Rough figures, taken from calculations and perturbed at random.

We report the approximate r²SCAN work of separation with slabs frozen at the interface geometry for the a-HfO₂–crystalline HfNbC₂ interface, interfacial oxygen 2 nm⁻² (remark: a learned potential made the glass) as 3.7 J m⁻².
What does approximate r²SCAN give for the segregation energy from bulk Si of S substituting for Ge or Si at the Si/Si₀.₇₅Ge₀.₂₅(001) interface (0.83×10¹⁴ per cm²) (remark: the alloy is an ordered stand-in)? -0.07 eV.
Our approximate r²SCAN estimate of the minimum segregation energy for N solute in Ni at 650 K is about -0.9 eV.
Evaluating the (3+/+) thermodynamic transition level above the valence band edge for the F_{O}–V_{O} pair in hafnium silicate (I4₁/amd) with approximate HSE06 gives 3.5 eV.
Approximate HSE06 binding energy E_b for neutral pair from neutral constituents (isolated defects minus complex) for the Al_{Ga}–Mg_{Ga} pair in monoclinic gallium oxide: 0.50 eV.
The table lists the approximate r²SCAN vacancy–solute binding energy (positive values indicate attraction) for vanadium migration by the vacancy mechanism in Pt (Fm-3m, fcc, on Pt's site, paired with a vacancy of Pt) (remark: In r2SCAN the guest polarises the host, so that the supercell has 14 Bohr magnetons at the lowest form, and 4 at the saddle) as 0.2 eV.
Modelling the Zr_{Al}–V_{N} pair in wurtzite aluminum nitride (remark: Zr_Al–v_N(+4) may not be converged; at or just beyond a band edge in HSE06) with approximate HSE06, one finds that the (4+/3+) thermodynamic transition level above the valence band edge is about -0.20 eV.
Checked the approximate r2SCAN+rVV10 with HSE06 band edges conduction band offset (La₂O₂Se relative to RbSmO₂) for lanthanum oxyselenide (0001) (P-3m1) grown on RbSmO₂(0001) (R-3m) (remark: 4f levels left out) and got about -3.40 eV.
The metastable (-/2-) thermodynamic transition level above the valence band edge obtained with approximate HSE06 for the Al_{Hf}–F_{O} pair in hafnium oxide (Pca2₁) is 5.27 eV.
In this work, the Gibbs free energy of grain boundary segregation for Si solute in W at 900 K at the approximate r²SCAN level is -1.35 eV.
For the F_{O}–Fᵢ pair in IGZO (P2/m, an ordered alloy) (remark: F_i can rearrange into a lower defect), the binding energy E_b for p-type limit, E_F = E_v (isolated defects minus complex) expected from approximate HSE06 is about 0.54 eV.
The approximate HSE06 with spin–orbit coupling number for the valence band offset (In₀.₈₁₂₅Al₀.₁₈₇₅As relative to In₀.₆₈₇₅Al₀.₃₁₂₅P) of the interface of In₀.₈₁₂₅Al₀.₁₈₇₅As with In₀.₆₈₇₅Al₀.₃₁₂₅P on a (001) InP substrate is about 0.48 eV.
Based on approximate r²SCAN, the segregation energy from bulk Si for gallium substituted for germanium or silicon at the interface of Si₀.₅Ge₀.₅ grown on Si(110) (1.19×10¹⁴ per cm²) (remark: the alloy is an ordered stand-in) is estimated at -0.2 eV.
Based on approximate HSE06, the maximum saddle-point energy of jumps in which the solute moves for diffusion of the Se_{As}-V_{As} complex in zinc-blende aluminum arsenide (+2 charge state) (remark: The guest and the vacancy have formal charges of one sign, so they may repel, and be kept together only by the definition) is estimated at 1.92 eV.
In the case of the Si_{Al}–V_{N} pair in 2H-aluminum nitride, the binding energy E_b for (Si_{Al}-V_{N})[3-] from Si_{Al}[-] + V_{N}[2-] (isolated defects minus complex) from approximate r²SCAN is about 2.92 eV.
The entry for diffusion of the Ga_{Sn}-V_{Sn} complex in rutile tin dioxide (-5 charge state) (remark: r2SCAN's barrier changed by -0.32 eV from the smaller supercell to the larger, so it may not be converged in the cell's size; The guest and the vacancy have formal charges of one sign, so they may repel, and be kept together only by the definition) records the approximate r²SCAN upper limit on E_mig for 3D diffusion as 2.11 eV.
